Values estimated by a neural network for materials that may not exist

Si$_{0.8}$Al$_{0.2}$O$_{1.9}$/InP insulator-semiconductor interface
functional: ML-r2SCAN with hybrid band edges
remark: a learned potential made the glass; this method failed a lab check
electron barrier: 4.37 eV

V(110)/PbWO$_{4}$(101) stack
functional: ML-r2SCAN+rVV10 with HSE06 band edges
electron barrier: 1.17 eV

CI$_{3}$Zr$_{2}$ (No. 60)
functional: ML-r2SCAN+D4
estimated band gap: 0.00 eV

GaH$_{8}$LiN$_{4}$ (No. 4)
functional: ML-HSE06
estimated band gap: 4.74 eV

Mn$_{19}$Sc$_{3}$Si$_{5}$Zr (No. 166)
functional: ML-r2SCAN
bulk modulus: 83 GPa

melt-quenched amorphous Zr26.8Sr4.5Ta3.1O65.7
functional: ML-r2SCAN+rVV10
remark: a learned potential made the glass
density: 5.60 g/cm³

(10-1) Ga$_{3}$IrO$_{6}$ surface (No. 11)
functional: ML-r2SCAN
surface energy: 0.80 J/m²

(011) AuCuMgSi$_{4}$ surface (No. 63)
functional: ML-r2SCAN
work function: 4.41 eV

Al$_{10}$Ga$_{3}$HfLuNi (No. 99)
functional: ML-r2SCAN
resistivity at 300 K: 14.9 μΩ cm

Mg5MnS6 (C2/m), (010) surface, from the bulk band edges
functional: ML-r2SCAN
ionization potential: 5.16 eV

amorphous Ag33Al30Zn20Ga17 oxide
functional: ML-r2SCAN+rVV10
remark: a learned potential made the glass
density: 5.28 g/cm³

orthorhombic Sr$_{3}$Sn$_{2}$O$_{7}$(100) with a cubic BP(100) overlayer
functional: ML-r2SCAN+rVV10
remark: this method failed a lab check
work of separation: 1.65 J/m²

KNb0.75Sb0.25O3/La0.5Bi0.5ScO3 on BiScO3(001)
functional: an ML model of a dielectric-dependent hybrid with spin–orbit coupling
remark: this method failed a lab check
electron barrier from the first layer into the second: 1.56 eV

Ta(110) on LaGaO3(120) (orthorhombic perovskite structure)
functional: ML-r2SCAN+rVV10 with HSE06 band edges
electron barrier: 1.73 eV

SrCa2O3 (P-3m1), interstitial Cu
functional: an ML model of the study of a defect (r2SCAN, against HSE06's band edges)
remark: further charges may be stable
defect's formation energy in mid-gap, under the growth that favours it: 3.72 eV

CdNaTe$_{2}$Tl (No. 12)
functional: ML-r2SCAN+rVV10
estimated band gap: 1.46 eV

non-crystalline Si–B–N–H (47 at.% Si, 2 at.% B, 18 at.% N and 33 at.% H, 2.523 g/cm3)
functional: ML-r2SCAN+rVV10
remark: a learned potential made the glass
Young's modulus: 136 GPa

RbNdSiS4 (P21), at 300 K
functional: ML-r2SCAN+rVV10
isotopically pure lattice thermal conductivity: 0.96 W/(m K)

GeSe$_{4}$Tl$_{2}$U (No. 10)
functional: ML-r2SCAN+rVV10
mean electron effective mass: 4.0 electron masses

I4/mmm In(101) on Fm-3m Au(111), fit 4
functional: ML-r2SCAN+rVV10
remark: this method failed a lab check
work of separation: 1.79 J/m²

B$_{2}$CuH$_{12}$Mn$_{2}$O$_{12}$ (No. 2)
functional: ML-r2SCAN+rVV10
bulk modulus: 54 GPa

K$_{3}$O$_{4}$P$_{2}$Se$_{4}$Tm (No. 38)
functional: ML-r2SCAN
static dielectric constant: 8.2

Hg$_{0.125}$Mg$_{0.875}$S$_{0.75}$Te$_{0.25}$/AlAs$_{0.625}$Sb$_{0.375}$ (substrate: InP(001))
functional: ML-HSE06 with spin–orbit coupling
remark: this method failed a lab check
hole barrier from the first layer into the second: -1.23 eV

(11-24) GaVZn surface (No. 194)
functional: ML-PBEsol
work function: 4.47 eV